Predictions of a model fitted to DFT for possibly hypothetical materials (not simulated directly):

ML-r²SCAN predicts that Ba₃Ni₂Ga (C2/c, No. 15) has an energy of the lowest plasmon mode of 8.4 eV.

ML-r²SCAN gives LaPdGa (P4₂/mnm, No. 136) an imaginary dielectric function ε_2 (interband only) at 2 eV of 17.6.

ML-r²SCAN+U+rVV10 shifted to the HSE06 gap gives Si₃Ge₃Te₂Br₁₄ (Cm, No. 8) a direct optical absorption onset E_onset at 1 μm⁻¹ of 2.79 eV.

ML-r²SCAN predicts that MoPd (P4/nmm, No. 129) has a real part of the dielectric function at 633 nm of -5.8.

ML-r²SCAN with spin–orbit coupling predicts that Hf7SnO15 (P21) has a CB spin splitting of 14.7 meV.

ML-r²SCAN shifted to the HSE06 gap predicts that CsMgPSe₄ (P2₁/c, No. 14) has a long-wavelength Δn of 0.061.

ML-r²SCAN predicts that Ca₃MgAu₆Ge₄ (Imm2, No. 44) has a width of the hyperbolic region of 0.000 eV.

ML-r²SCAN gives MnAl₄Ni₁₃Ag₆ (C2, No. 5) an intensity reflection coefficient at 650 nm of 62.5 %.